Estimates for ideal, clean interfaces

Ti$_6$O(10$\bar{1}$0)/HfTe$_2$(0001) stack | ML-predicted r2SCAN+rVV10 | interfacial work of separation 1.89 J m-2
V(110)/MgTiO$_3$(0001) stack | ML-predicted r2SCAN+rVV10 (remark: this method failed a lab check: work of separation) | interfacial work of separation 2.34 J m-2
HfB$_2$(11$\bar{2}$0)/SnWO$_4$(010) stack | ML-predicted r2SCAN+rVV10 (remark: this method failed a lab check: work of separation) | interfacial work of separation 1.67 J m-2
Ti(0001) on NbSi2(11−21) (C40 structure) | ML-predicted r2SCAN+rVV10 (remark: this method has passed no lab check, and failed one on pairs that react) | interfacial work of separation 4.37 J m-2